* BaLaSi₄N₇ (space group P6₃mc): ML-r²SCAN static εr 15.0
* UTeO₆ (space group P2₁): ML-r²SCAN+U static εr 13.8
* ordered Ta₀.₁₂₅Nb₀.₈₇₅BiOF₆ (space group Aem2): ML-r²SCAN static εr 19.9
* Ca₃AlCNCl₂ (space group Pnma): ML-r²SCAN static εr 12.3
* Sr₃Ce₂O₅Br₂ (space group P321): ML-r²SCAN+U+rVV10 and HSE06 static εr 13.0
* ordered RbFe₂Se₀.₇₅S₂.₂₅ (space group P2₁/c): ML-r²SCAN and HSE06 static εr 9.5
* ZnGeTe₂ (space group P3m1): ML-r²SCAN and r²SCAN+rVV10 static εr 44.9
* LiMg2GaTe4 (space group Pmn21): ML-r²SCAN and r²SCAN+rVV10 static εr 8.0